Properties predicted by machine learning for possibly hypothetical materials (not simulated directly):

We ran ML-r²SCAN+rVV10 on Cs2CuRhBr6 (space group P-3m1) and found that its effective hole mass is 6.0 m0.
When CrN4O11 (space group P2_1/c) is calculated with ML-r²SCAN+U, the effective hole mass is 15.5 m0.
We ran ML-r²SCAN+rVV10 on MgKBr2Cl (space group Cmcm) and found that its effective hole mass is 2.03 m0.
When NiB3OF8 (space group Pbcn) is calculated with ML-r²SCAN+U, the effective hole mass is 25.6 m0.
We ran ML-r2SCAN on Ca4N2Se (space group Cmcm) and found that its effective hole mass is 1.37 m0.
When FrYZnS3 (space group Cmcm) is calculated with ML-r²SCAN+rVV10, the effective hole mass is 1.02 m0.
We ran ML-r²SCAN+U on MnReF6 (space group R-3) and found that its effective hole mass is 14.6 m0.
When sillenite Bi12TiO20 is calculated with ML-r²SCAN, averaged at 300 K, over all directions, the mean hole effective mass mh* is 1.96 m0.